# Learned estimates of DFT results for known or invented materials (not simulated directly)

[ML-r2SCAN+rVV10] Rb3KTl2Cl6 [C2/m] (remark: without LO-TO splitting): highest phonon wavenumber at q = 0 (without LO–TO splitting) = 176 1/cm
[ML-r²SCAN] V3GdO6 [Pnma]: bulk modulus = 188 GPa
[ML-r2SCAN+rVV10] Al2In2GeSb2Te [P-1], (201) slab: ionization energy = 4.9 eV
[ML-r2SCAN with HSE06 band edges] ZnIn2SiAs4 [I-42m], Sn on Si's site (remark: further charges may be stable): acceptor ionization energy (0/-1) = 1.6 eV
[ML-r2SCAN+rVV10] Ta2Nb7WSe13S5 [Cm]: predicted bandgap energy = 0.0 eV
[ML-HSE06] a-Al-Ta-Sc-Si-O (cation ratio Al:Ta:Sc:Si = 52:23:20:5) (remark: a learned potential made the glass): predicted band gap including tail states = 5.1 eV
[ML-r2SCAN+rVV10 with HSE06 band edges] P63/mmc PtSn (10-11)/F-43m SiC (110) interface (remark: this method failed a lab check): ΦBn = 0.8 eV
[ML-r²SCAN] Mg2Rb2OS2 [C2/m]: average electron effective mass = 0.3 m_0
[ML-HSE06] ZrBa2Si2O8 [P4bm], O vacancy (V_O) (remark: further charges may be stable): donor level (+1/0) above Ev = 5.0 eV
[ML-r2SCAN+rVV10 with HSE06 band edges] I4/mmm BaO2(001) on Pbca HfO2(001): valence band lineup (film measured from the substrate) = 1.4 eV
[an ML model of a dielectric-dependent hybrid with spin–orbit coupling] Ba0.5Sr0.5Hf0.5Sn0.5O3/Sr0.5Pb0.5Zr0.25Sn0.75O3, strained to PbZr0.5Ge0.5O3 (001) (remark: this method failed a lab check): valence band lineup (first layer measured from the second layer) = -1.1 eV
[ML-r2SCAN+rVV10] P213 RhSi(110) on Pmc21 ScAlN2(110) [wurtzite (10-10)] (remark: this method failed a lab check): work of separation per unit area = 2.3 J m-2
[an ML model of a dielectric-dependent hybrid with spin–orbit coupling] Ba0.5Pb0.5ZrO3/NaSbO3 on AgTa0.75Nb0.25O3(001) (remark: this method failed a lab check): valence band lineup (first layer measured from the second layer) = 1.4 eV
[ML-HSE06 on a learned potential's paths] NaBr·H2O [Cmcm], H vacancy diffusion, ion charge: 1, path: the easiest: Em = 0.3 eV
[ML-r2SCAN+rVV10 and HSE06] CoLi3Cs2SbSe5 [Ibam]: static k value = 10
[ML-r²SCAN] V4IrSi4 [P-3m1], (01-12) surface: work function Φ = 4.6 eV